Crystal; Space group; Theory; Spin splitting of the valence band [meV]
Li2Sc2Ga2Se7; #162; ML-r2SCAN+SOC; 0.00
Mg2GeI6; P-31m; ML-r2SCAN+SOC; 0.00
NaLiHfF6; P-31c; ML-r2SCAN+SOC; 0.00
Zn3PF3; #6; ML-r2SCAN+SOC; 0.02
Rb2ThFe8Co3S13; #33; ML-r2SCAN+SOC; 0.33
Fr2Th(NO3)6; P21/c; ML-r2SCAN+SOC; 0.00
Rb5H5Br4Cl6; #82; ML-r2SCAN+SOC; 0.44
C17H12ClNO5; #2; ML-r2SCAN+SOC; 0.00
LaIClF; #160; ML-r2SCAN+SOC; 0.31
K2LiBiF6; #225; ML-r2SCAN+SOC; 0.00
Na4BeN2; #166; ML-r2SCAN+SOC; 0.00
C6H2Br3I; #14; ML-r2SCAN+SOC; 0.00
Li4HgCdSn2S8; #6; ML-r2SCAN+SOC; 0.04
FrXeF7; #198; ML-r2SCAN+SOC; 5.42
KBe2F5; #15; ML-r2SCAN+SOC; 0.00
C32H24S2O2; #5; ML-r2SCAN+SOC; 0.00
C18H16N2PtCo2; #9; ML-r2SCAN+SOC; 7.93
Na2MgB4N4H20; #88; ML-r2SCAN+SOC; 0.00
Fr3RbZn2Sn3O10; P-4m2; ML-r2SCAN+SOC; 0.02
Hg3ZnF8; #221; ML-r2SCAN+SOC; 0.00
Ba4MgTe5; R-3m; ML-r2SCAN+SOC; 0.00
Pt7H14INaSe6; C2221; ML-r2SCAN+SOC; 33.36
Ca5H9Br3O2; #14; ML-r2SCAN+SOC; 0.00
Ga9H9BrAsN5; #2; ML-r2SCAN+SOC; 0.00